Formula  Symmetry  Case  Functional  Remark  Result
LaSeO4F  #12  neutral oxygen vacancy (VO), μ_O at the O-rich limit  ML-r2SCAN  -  formation energy E_f 1.4 eV
AlGa2Sb3  Cc  V on Ga's site  ML-r2SCAN+rVV10 with HSE06 band edges  further charges may be stable  transition level ε(+1/0) measured from the VBM 0.0 eV
amorphous Te33As27Sb24Ge16  -  -  ML-r2SCAN+rVV10  a learned potential made the glass  elastic modulus (E) 27 GPa
InP/Al0.5625In0.4375As heterojunction grown on InAs(001)  -  -  ML-HSE06 + SOC  this method failed a lab check  VBO (InP relative to In0.4375Al0.5625As) -0.1 eV
ordered CdGeSb0.5P1.5  #5  oxygen dopant on an antimony site (OSb), at the allowed chemical potentials that minimize its formation energy  ML-r2SCAN with HSE06 band edges  further charges may be stable  formation energy with the Fermi level at midgap 2.0 eV
Pd2YGe  #62  -  ML-r2SCAN  -  plasma frequency 2.4 eV
ordered Mg0.5Zn0.5BeSO  #107  -  ML-HSE06  -  estimated bandgap 4.1 eV
bcc Mo(111) deposited on hexagonal BaAgSb(10-10), coincidence cell 2  -  -  ML-r2SCAN+rVV10 with HSE06 band edges  this method failed a lab check  electron Schottky barrier 0.5 eV
Al0.125In0.875As/In0.125Al0.1875Ga0.6875As0.125Sb0.875 heterojunction grown on GaSb(001)  -  -  ML-HSE06 + SOC  this method failed a lab check  VBO (In0.875Al0.125As relative to In0.125Al0.1875Ga0.6875As0.125Sb0.875) -0.5 eV
largely disordered Zn3Os gate electrode on a-ZrO2  -  -  ML-r2SCAN  a learned potential made the glass; this method failed a lab check  eWF 3.9 eV
amorphous Si85Mg15 oxynitride with 6% N  -  -  ML-r2SCAN  a learned potential made the glass  formation energy E_f -2.8 eV per atom
Zr2La2O5Se2  #139  temperature: 300 K  ML-r2SCAN  -  isotopically pure lattice thermal conductivity 7 W m⁻¹ K⁻¹
Ba3Ni12As  #229  -  ML-r2SCAN  -  compression modulus 98 GPa
amorphous Si0.64Al0.16B0.1Ca0.1O0.48N0.86  -  -  ML-r2SCAN with HSE06's shift  a learned potential made the glass; this method failed a lab check  estimated E_Tauc 4.8 eV
amorphous Ta0.84Al0.16O0.3N1.36  -  -  ML-r2SCAN with HSE06's shift  a learned potential made the glass; this method failed a lab check  estimated E_Tauc 3.0 eV
LaTlO3  P21/m  O vacancy  ML-HSE06  further charges may be stable  transition level ε(0/-1) measured from the VBM 2.5 eV
Sb3O(PO4)3  P21/m  Sb migration by the interstitial mechanism, charge: 2, path: the easiest  ML-r2SCAN on a learned potential's paths  -  diffusion barrier 0.8 eV
BL TiOI  -  -  ML-r2SCAN+rVV10  this method failed a lab check  work of separation 0.25 J/m2
InZrZn2(111) surface  #225  -  ML-r2SCAN  -  E_surf 1.4 J/m2
Ca2BiO6As  #36  zirconium dopant on an oxygen site (ZrO)  ML-r2SCAN with HSE06 band edges  further charges may be stable  transition level ε(0/-1) measured from the VBM 3.1 eV
amorphous Ta61Si39 oxynitride with 25% N  -  -  ML-r2SCAN  a learned potential made the glass  formation energy E_f -2.4 eV per atom
amorphous B49Mg36Ca9Fe6 oxide  -  -  ML-r2SCAN+rVV10  a learned potential made the glass  ΔEf -2.8 eV per atom
amorphous Si90O10 at 2.335 g/cm³  -  -  ML-r2SCAN  a learned potential made the glass  static relative permittivity 16
UCaLi2F8  #119  neutral uranium vacancy (VU), μ_U at the U-rich limit  ML-r2SCAN+U  -  formation energy E_f 13.2 eV
Cd3Pb gate electrode on a-ZrO2, with 7 interfacial O atoms per nm²  -  -  ML-r2SCAN  a learned potential made the glass; this method failed a lab check  eWF 4.9 eV
hexagonal PbI2(0001) [4H polytype]/chalcopyrite AgInTe2(001) heterostructure  -  -  ML-r2SCAN+rVV10 with HSE06 band edges  -  VBO (PbI2 relative to AgInTe2) -0.9 eV
bcc Li(100) on a trigonal CaCd2P2(0001) substrate  -  -  ML-r2SCAN+rVV10  this method failed a lab check  work of separation 1.4 J/m2
ZnO/Al0.8125In0.1875N heterojunction grown on GaN(10−10)  -  -  ML-HSE06 + SOC  this method failed a lab check  VBO (ZnO relative to In0.1875Al0.8125N) 0.4 eV
RhP2  #205  -  ML-optB86b-vdW  -  estimated bandgap 0.0 eV
YHgInSe3  Cmcm  -  ML-r2SCAN+rVV10  -  shear modulus G 14 GPa
orthorhombic RbO(011) on a pyrochlore Lu2Sn2O7(110) substrate  -  -  ML-r2SCAN+rVV10  this method failed a lab check  work of separation 0.9 J/m2
Zn3Ni4Nb  #139  -  ML-r2SCAN  -  estimated bandgap 0.0 eV